# Surrogate-model predictions for real and hypothetical materials (not calculations)

The (135) face of orthorhombic MgZrCu3 (space group Cmcm) was studied in ML-DFT-r2SCAN, where its work function φ equals 3.93 eV.

The (001) face of tetragonal Cu2Au3Ge (space group P4/mmm) was studied in ML-DFT-r2SCAN, where its work function φ equals 4.80 eV.

The (150) face of orthorhombic La2SnO (space group Cmcm) was studied in ML-DFT-r2SCAN, where its work function φ equals 2.88 eV.

Within ML-DFT-r2SCAN, the (10-10) surface of MoS (space group P63/mmc) is found to have a work function φ of 4.60 eV.

The (11-20) face of rhombohedral MoPd2Au (space group R3m) was studied in ML-DFT-r2SCAN, where its work function φ equals 4.90 eV.

Within ML-DFT-r2SCAN, the (110) face of quadruple perovskite Cu3Mn4ThO12 is found to have a work function φ of 5.53 eV.

The (10-10) surface of Tc2Os3C (space group P-3m1) was studied in ML-DFT-r2SCAN, where its work function φ equals 4.90 eV.

Within ML-DFT-r2SCAN, the (102) face of orthorhombic LiFeIr6 (space group Pmmm) is found to have a work function φ of 4.72 eV.

The (110) face of cubic ThRh3C (space group Pm-3m) was studied in ML-DFT-r2SCAN, where its work function φ equals 3.64 eV.

The (110) face of orthorhombic Ta2Pt (space group Fmmm) was studied in ML-DFT-r2SCAN, where its work function φ equals 4.40 eV.

The (110) face of tetragonal Ti2NbTl (space group P4/mmm) was studied in ML-DFT-r2SCAN, where its work function φ equals 4.41 eV.

Within ML-r²SCAN+rVV10, the (0001) face of hexagonal KSrPt6B2 (space group P6/mmm) is found to have a work function φ of 3.00 eV.

Within ML-DFT-r2SCAN, the (0001) face of rhombohedral SrCa2Pt2Ge7 (space group R-3m) is found to have a work function φ of 2.52 eV.

The (310) face of orthorhombic PdAu2Al2 (space group Cmc21) was studied in ML-DFT-r2SCAN, where its work function φ equals 4.69 eV.

The (310) surface of Ba3Ge2 (space group P4/mbm) was studied in ML-DFT-r2SCAN, where its work function φ equals 2.31 eV.

The (112) face of tetragonal Ag2CrSi (space group P4mm) was studied in ML-DFT-r2SCAN, where its work function φ equals 4.33 eV.

Within ML-DFT-PBEsol, the (110) face of cubic TiGa3Fe12 (space group Im-3m) is found to have a work function φ of 4.50 eV.

Within ML-DFT-r2SCAN, the (231) surface of MnIr4 (space group I4/m) is found to have a work function φ of 4.85 eV.

Within ML-DFT-r2SCAN, the (001) face of orthorhombic WFe2P12 (space group Pbcn) is found to have a work function φ of 5.12 eV.

The (11-20) face of rhombohedral Si5W2 (space group R-3m) was studied in ML-r²SCAN+rVV10, where its work function φ equals 4.54 eV.

The (11-20) surface of Pt4CuSb3 (space group P63/mmc) was studied in ML-r²SCAN+rVV10, where its work function φ equals 4.85 eV.

Within ML-r²SCAN+rVV10, the (102) surface of Tb2SbSe (space group Pmmn) is found to have a work function φ of 3.20 eV.

The (301) face of tetragonal Sr6AgAl (space group I4/mmm) was studied in ML-DFT-r2SCAN, where its work function φ equals 2.69 eV.

Within ML-DFT-r2SCAN, the (10-10) face of hexagonal LiAgPb (space group P63/mmc) is found to have a work function φ of 3.59 eV.